ML-r²SCAN+rVV10 gives Rh(100) (Fm3̄m) deposited on CaAg(010) (Cmcm) a CPD of 2.44 eV.
ML-r²SCAN+rVV10 predicts that NiSi₂(111) (Fm3̄m) deposited on Cr₅B₃(101) (I4/mcm) has a CPD of -0.19 eV.
ML-r²SCAN+rVV10 predicts that NbPd₃(001) (I4/mmm) deposited on IrGe(001) (Pnma) has a CPD of 0.05 eV.
ML-r²SCAN+rVV10 gives NbN(100) (Fm3̄m) deposited on SrSn₂As₂(0001) (R3̄m) a CPD of -0.66 eV.
ML-r²SCAN+rVV10 gives W₂B(211) (I4/mcm) deposited on Hf(0001) (P6₃/mmc), lattice match 2 a CPD of 0.38 eV.
ML-r²SCAN+rVV10 predicts that CrB(010) (Cmcm) deposited on WC(101̄0) (P6̄m2) has a CPD of -1.23 eV.
ML-r²SCAN+rVV10 gives NdSe(100) (Fm3̄m) deposited on LaS(100) (Fm3̄m) a CPD of 0.53 eV.
ML-r²SCAN+rVV10 gives Co₂MnSi(110) (Fm3̄m) deposited on Nb₄N₅(001) (I4/m) a CPD of 1.75 eV.